| crystal | space group | theory | result |
|---|---|---|---|
| Zn6PtCo | C2/m | ML-r²SCAN | unscreened plasma frequency 4.14 eV |
| Rh3Sn2Mn2Mg2 | P-3m1 | ML-r²SCAN | unscreened plasma frequency 4.04 eV |
| HoFeCAs | P-6m2 | ML-r²SCAN | unscreened plasma frequency 2.15 eV |
| Zn2AgMo | P4/mmm | ML-r²SCAN | unscreened plasma frequency 5.17 eV |
| Co7Sm2Si8 | C222_1 | ML-r²SCAN | unscreened plasma frequency 1.98 eV |
| Pt12Pd3Ir | P4/mmm | ML-r²SCAN | unscreened plasma frequency 5.79 eV |
| Re2Yb | P6_3/mmc | ML-r²SCAN | unscreened plasma frequency 3.59 eV |
| Pd5Ag6In5Zn2 | Imm2 | ML-r²SCAN | unscreened plasma frequency 6.24 eV |
| Y6Ge5Ga | Cmmm | ML-r²SCAN | unscreened plasma frequency 3.33 eV |
| NbTiB3 | Cmcm | ML-r²SCAN | unscreened plasma frequency 3.91 eV |
| Zn5Ag | P-62m | ML-r²SCAN | unscreened plasma frequency 7.76 eV |
| Co2HfU | Cmce | ML-r²SCAN | unscreened plasma frequency 2.73 eV |
| ZnAu2Ba3 | P4/mmm | ML-r²SCAN | unscreened plasma frequency 4.34 eV |
| Y2Rh4VSc | P4/mmm | ML-r²SCAN | unscreened plasma frequency 3.23 eV |
| HfTa3Mn4 | P4/mmm | ML-r²SCAN | unscreened plasma frequency 4.64 eV |
| CuPt4Si3 | Pmn2_1 | ML-r²SCAN | r2SCAN plasma frequency 3.78 eV |